# Machine-learning estimates for known or invented materials (not first-principles results)

interface of Pb0.5Sr0.5HfO3 with Sr0.5Ca0.5Zr0.5Hf0.5O3 on a (001) CaZrO3 substrate; an ML model of a dielectric-dependent hybrid with spin–orbit coupling (remark: this method failed a lab check); electron barrier from the first layer into the second 1.1 eV
AgNbO3/PbHf0.5Ti0.5O3 on BiLuO3(001); an ML model of a dielectric-dependent hybrid with spin–orbit coupling (remark: this method failed a lab check); electron barrier from the first layer into the second 1.0 eV
interface of β-Al0.75In0.5Ga0.75O3 with β-AlGa0.5In0.5O3 on a (001) β-Ga2O3 substrate; an ML model of a dielectric-dependent hybrid with spin–orbit coupling (remark: this method failed a lab check); electron barrier from the first layer into the second 0.1 eV
PbSnO3/Ba0.5Ca0.5Zr0.25Hf0.75O3 on K0.5Ag0.5Ta0.75Sb0.25O3(001); an ML model of a dielectric-dependent hybrid with spin–orbit coupling (remark: this method failed a lab check); electron barrier from the first layer into the second 1.9 eV
interface of Ag0.5K0.5NbO3 with KNb0.5Ta0.5O3 on a (001) KTa0.25Nb0.75O3 substrate; an ML model of a dielectric-dependent hybrid with spin–orbit coupling (remark: this method failed a lab check); electron barrier from the first layer into the second 0.2 eV
interface of YInO3 with Bi0.5Y0.5ScO3 on a (001) NdGaO3 substrate; an ML model of a dielectric-dependent hybrid with spin–orbit coupling (remark: this method failed a lab check); electron barrier from the first layer into the second -0.1 eV
interface of BiScO3 with Na0.5K0.5TaO3 on a (001) Ba0.5Sr0.5TiO3 substrate; an ML model of a dielectric-dependent hybrid with spin–orbit coupling (remark: this method failed a lab check); electron barrier from the first layer into the second -0.5 eV
Sr0.5Pb0.5ZrO3/Ca0.5Pb0.5ZrO3 on SrTiO3(001); an ML model of a dielectric-dependent hybrid with spin–orbit coupling (remark: this method failed a lab check); electron barrier from the first layer into the second 0.3 eV